According to ML-r²SCAN with HSE06's shift, non-crystalline B2O3-MgO-GeO2 (34.6 mol% MgO and 7.9 mol% GeO2, balance B2O3) (remark: a learned potential made the glass; this method failed a lab check) has an estimated Tauc gap of 6.38 eV.

At the ML-r²SCAN with HSE06's shift level, non-crystalline Si0.92Al0.08O0.44N1.02 (remark: a learned potential made the glass; this method failed a lab check) shows an estimated Tauc gap of 4.90 eV.

At the ML-r²SCAN with HSE06's shift level, non-crystalline Hf0.88La0.12O1.01N0.62 (remark: a learned potential made the glass; this method failed a lab check) shows an estimated Tauc gap of 3.45 eV.

At the ML-r²SCAN with HSE06's shift level, amorphous Lu35Al33Sr32 oxide (remark: a learned potential made the glass; this method failed a lab check) shows an estimated Tauc gap of 4.95 eV.

At the ML-r²SCAN with HSE06's shift level, amorphous silicon aluminum boron oxynitride (Al/(Si+Al+B) = 0.15, B/(Si+Al+B) = 0.05, N/(N+O) = 0.31) (remark: a learned potential made the glass; this method failed a lab check) shows an estimated Tauc gap of 5.58 eV.

At the ML-r²SCAN with HSE06's shift level, non-crystalline Nb87Se9Ge4 (remark: a learned potential made the glass; this method failed a lab check) shows an estimated Tauc gap of 2.79 eV.

At the ML-r²SCAN with HSE06's shift level, non-crystalline P56As44 (remark: a learned potential made the glass; this method failed a lab check) shows an estimated Tauc gap of 1.17 eV.

According to ML-r²SCAN with HSE06's shift, amorphous As8Se80S12 (remark: a learned potential made the glass; this method failed a lab check) has an estimated Tauc gap of 1.52 eV.

According to ML-r²SCAN with HSE06's shift, non-crystalline B2O3-La2O3 (38 mol% La2O3, balance B2O3) (remark: a learned potential made the glass; this method failed a lab check) has an estimated Tauc gap of 6.39 eV.

According to ML-r²SCAN with HSE06's shift, non-crystalline Te63S33Ge4 (remark: a learned potential made the glass; this method failed a lab check) has an estimated Tauc gap of 0.62 eV.

According to ML-r²SCAN with HSE06's shift, amorphous As7Ge11Te60Se22 (remark: a learned potential made the glass; this method failed a lab check) has an estimated Tauc gap of 0.76 eV.

At the ML-r²SCAN with HSE06's shift level, non-crystalline HfO2-TiO2-Al2O3 (33.9 mol% TiO2 and 13 mol% Al2O3, balance HfO2) (remark: a learned potential made the glass; this method failed a lab check) shows an estimated Tauc gap of 4.29 eV.

At the ML-r²SCAN with HSE06's shift level, non-crystalline Se64Te28Hf8 (remark: a learned potential made the glass; this method failed a lab check) shows an estimated Tauc gap of 0.95 eV.

At the ML-r²SCAN with HSE06's shift level, amorphous P80Bi20 oxide (remark: a learned potential made the glass; this method failed a lab check) shows an estimated Tauc gap of 5.38 eV.

At the ML-r²SCAN with HSE06's shift level, non-crystalline Se38Sb27S19Si16 (remark: a learned potential made the glass; this method failed a lab check) shows an estimated Tauc gap of 1.46 eV.

According to ML-r²SCAN with HSE06's shift, non-crystalline Te38Se31Ge17Sb14 (remark: a learned potential made the glass; this method failed a lab check) has an estimated Tauc gap of 0.93 eV.

According to ML-r²SCAN with HSE06's shift, non-crystalline Nb2O5-SiO2 (40.8 mol% Nb2O5, balance SiO2) (remark: a learned potential made the glass; this method failed a lab check) has an estimated Tauc gap of 4.46 eV.

At the ML-r²SCAN with HSE06's shift level, non-crystalline Hf0.48Lu0.42La0.1O1.35N0.26 (remark: a learned potential made the glass; this method failed a lab check) shows an estimated Tauc gap of 4.01 eV.

At the ML-r²SCAN with HSE06's shift level, amorphous Hf37Y34Al29 oxide (remark: a learned potential made the glass; this method failed a lab check) shows an estimated Tauc gap of 5.66 eV.

At the ML-r²SCAN with HSE06's shift level, non-crystalline La2O3/Y2O3-doped HfO2 (13.3 mol% La2O3 and 7.2 mol% Y2O3) (remark: a learned potential made the glass; this method failed a lab check) shows an estimated Tauc gap of 5.51 eV.

According to ML-r²SCAN with HSE06's shift, non-crystalline Y2O3-doped HfO2 (13.6 mol% Y2O3) (remark: a learned potential made the glass; this method failed a lab check) has an estimated Tauc gap of 5.49 eV.

According to ML-r²SCAN with HSE06's shift, non-crystalline Si0.8Sr0.2O1.38N0.28 (remark: a learned potential made the glass; this method failed a lab check) has an estimated Tauc gap of 5.70 eV.

According to ML-r²SCAN with HSE06's shift, non-crystalline Ge45Sb29S26 (remark: a learned potential made the glass; this method failed a lab check) has an estimated Tauc gap of 0.34 eV.

According to ML-r²SCAN with HSE06's shift, non-crystalline Al2O3-B2O3-Nb2O5 (33 mol% B2O3 and 9 mol% Nb2O5, balance Al2O3) (remark: a learned potential made the glass; this method failed a lab check) has an estimated Tauc gap of 4.52 eV.

At the ML-r²SCAN with HSE06's shift level, non-crystalline SiO2-BaO-P2O5-B2O3 (36.9 mol% BaO, 12.5 mol% P2O5 and 6.5 mol% B2O3, balance SiO2) (remark: a learned potential made the glass; this method failed a lab check) shows an estimated Tauc gap of 6.69 eV.

According to ML-r²SCAN with HSE06's shift, non-crystalline CaO-MgO-ZrO2-La2O3 (29.7 mol% MgO, 20.5 mol% ZrO2 and 2.6 mol% La2O3, balance CaO) (remark: a learned potential made the glass; this method failed a lab check) has an estimated Tauc gap of 5.05 eV.

According to ML-r²SCAN with HSE06's shift, non-crystalline HfO2-doped Al2O3 (23 mol% HfO2) (remark: a learned potential made the glass; this method failed a lab check) has an estimated Tauc gap of 5.94 eV.

According to ML-r²SCAN with HSE06's shift, non-crystalline Sb51Ge18Se17S14 (remark: a learned potential made the glass; this method failed a lab check) has an estimated Tauc gap of 0.38 eV.

At the ML-r²SCAN with HSE06's shift level, non-crystalline Si0.56B0.44O0.58N0.8 (remark: a learned potential made the glass; this method failed a lab check) shows an estimated Tauc gap of 4.80 eV.

According to ML-r²SCAN with HSE06's shift, non-crystalline Te74Si12Ge11S3 (remark: a learned potential made the glass; this method failed a lab check) has an estimated Tauc gap of 0.71 eV.

According to ML-r²SCAN with HSE06's shift, non-crystalline Y2O3-Lu2O3-MgO (34.7 mol% MgO and 25.6 mol% Lu2O3, balance Y2O3) (remark: a learned potential made the glass; this method failed a lab check) has an estimated Tauc gap of 5.04 eV.

At the ML-r²SCAN with HSE06's shift level, non-crystalline Se39S36Ga25 (remark: a learned potential made the glass; this method failed a lab check) shows an estimated Tauc gap of 1.51 eV.